Estimated by a model fitted to DFT

hexagonal NbB₂(11-20)/monoclinic MoO₂(010) junction by estimated r2SCAN+rVV10 => W_sep 2.32 J m-2
MAX-phase V₂GaC(10-10)/cubic ScNiBi(110) junction by estimated r2SCAN+rVV10 (remark: this method failed a lab check: work of separation) => W_sep 1.65 J m-2
Pmmn RuB2(001) on P6/mmm YCu5(11-21) by estimated r2SCAN+rVV10 => W_sep 3.96 J m-2
hexagonal Ho(10-11)/tetragonal BaHI(001) junction by estimated r2SCAN+rVV10 (remark: this method failed a lab check: work of separation) => W_sep 0.54 J m-2
TiSi₂(001) (Fddd)/cubic Fe₃O₄(100) junction by estimated r2SCAN+rVV10 => W_sep 2.31 J m-2
Al(111)/PdCoO₂(01−12) by estimated r2SCAN+rVV10 (remark: this method has passed no lab check, and failed one on pairs that react) => W_sep 2.57 J m-2
tetragonal Mn₂Au(001)/tetragonal NbAs(101) junction by estimated r2SCAN+rVV10 => W_sep 3.13 J m-2
P6/mmm LaGa2(10-12) on P63/mmc GaS(0001) by estimated r2SCAN+rVV10 (remark: this method failed a lab check: work of separation) => W_sep 0.73 J m-2
trigonal Ta₂C(01-11)/tetragonal Ta₅Si₃(110) junction by estimated r2SCAN+rVV10 => W_sep 4.15 J m-2
tetragonal TaAs(103)/hexagonal TaB₂(10-11) junction by estimated r2SCAN+rVV10 => W_sep 1.78 J m-2
Cr(110)/NbSi₂(0001) by estimated r2SCAN+rVV10 (remark: this method has passed no lab check, and failed one on pairs that react) => W_sep 4.41 J m-2
Im-3m V(111) on Fd-3m YPt2(111) by estimated r2SCAN+rVV10 => W_sep 4.39 J m-2
orthorhombic LiB₃O₅(100)/orthorhombic ScAlO₃(100) junction by estimated r2SCAN+rVV10 => W_sep 2.26 J m-2
cubic TbHg(111)/TiO₂(101) (P4₂/mnm) junction by estimated r2SCAN+rVV10 (remark: this method failed a lab check: work of separation) => W_sep 2.87 J m-2
hexagonal Pt₂Ge(10-11)/tetragonal TaAs(001) junction by estimated r2SCAN+rVV10 => W_sep 4.09 J m-2
fcc Pd(111)/hexagonal K₃Sb(10-11) junction by estimated r2SCAN+rVV10 (remark: this method failed a lab check: work of separation) => W_sep 1.52 J m-2